Estimates for ideal, clean interfaces

| Formula | Theory | Remark | Work of separation [J/m²] |
|---|---|---|---|
| Cmcm ZrSi(111) on Fm-3m ZrN(100) | ML-estimated r2SCAN+rVV10 | - | 2.14 |
| Be(0001) bonded to PbWO₄(101) | ML-estimated r2SCAN+rVV10 | this method failed a lab check: a work of adhesion's change between two substrates | 0.62 |
| La(001) bonded to CeO₂(111) | ML-estimated r2SCAN+rVV10 | this method failed a lab check: a work of adhesion's change between two substrates | 2.35 |
| Al(110)/CoAsS(010) interface | ML-estimated r2SCAN+rVV10 | this method failed a lab check: work of separation | 1.56 |
| Au(110)/ThNi₂(101̄1) interface | ML-estimated r2SCAN+rVV10 | - | 3.02 |
| Cmcm LaRh(001) on Fddd RuGa2(001) | ML-estimated r2SCAN+rVV10 | this method failed a lab check: work of separation | 2.57 |
| YPt₂(100)/CoB(210) interface | ML-estimated r2SCAN+rVV10 | - | 3.25 |
| Ag₃Sn(001)/SiSe₂(100) interface | ML-estimated r2SCAN+rVV10 | this method failed a lab check: work of separation | 0.25 |
| Sr₃P₄(110)/Sr₂In₂O₅(100) interface | ML-estimated r2SCAN+rVV10 | - | 2.56 |
| Ta(110)/Bi₂O₂Se(112) interface | ML-estimated r2SCAN+rVV10 | this method failed a lab check: work of separation | 3.43 |
| PtSn(101̄1)/NbRh₃(100) interface | ML-estimated r2SCAN+rVV10 | - | 3.58 |
| Ni₂In₃(011̄1)/Mo₂N(101) interface | ML-estimated r2SCAN+rVV10 | - | 3.3 |
| TiRu(110)/BaAgP(101̄2) interface | ML-estimated r2SCAN+rVV10 | this method failed a lab check: work of separation | 2.23 |
| AlB₂(101̄2)/YMg(100) interface | ML-estimated r2SCAN+rVV10 | - | 3.29 |
| Rh(001) on ThO2(110) (fluorite structure) | ML-estimated r2SCAN+rVV10 | this method failed a lab check: a work of adhesion's change between two substrates | 1.62 |
| Ni(111) on LaGaO3(120) (orthorhombic perovskite structure) | ML-estimated r2SCAN+rVV10 | this method failed a lab check: a work of adhesion's change between two substrates | 1.54 |
| Au(110)/Cr₅B₃(101) interface | ML-estimated r2SCAN+rVV10 | - | 3.32 |
| Fd-3m TiW(111) [bcc (111)] on I4/mmm Gd2BiO2(001) | ML-estimated r2SCAN+rVV10 | - | 3.13 |
| Pd₇Se₄(010)/HfMo₂(100) interface | ML-estimated r2SCAN+rVV10 | - | 4.24 |
| K₃Sb(101̄0)/MgCl₂(0001) interface | ML-estimated r2SCAN+rVV10 | - | 0.17 |
| I4/mmm Pt2Si(112) on Fm-3m Co2FeAl(100) | ML-estimated r2SCAN+rVV10 | - | 3.79 |
| YB₂(101̄0)/CuInS₂(101) interface | ML-estimated r2SCAN+rVV10 | this method failed a lab check: work of separation | 2.28 |
| Mo₃Ga(100)/CoPt(001) interface | ML-estimated r2SCAN+rVV10 | - | 4.52 |
| Sn(100)/BaSnO₃(110) interface | ML-estimated r2SCAN+rVV10 | this method failed a lab check: work of separation | 1.18 |